crystal  space group  method  mean electron mass [electron masses]
Si2As2O7  P3, No. 143  ML-r2SCAN meta-GGA  1.59